crystal  symmetry  system  theory  remark  defect formation energy at mid-gap [eV]
Sc2Si2O7  Fd-3m  Ni_Sc center, optimal growth conditions for forming the defect  ML-r²SCAN with HSE06 band edges  further charges may be stable  -0.15
AlAgS2  I-42d  Al_S center, optimal growth conditions for forming the defect  ML-r²SCAN with HSE06 band edges  further charges may be stable  5.19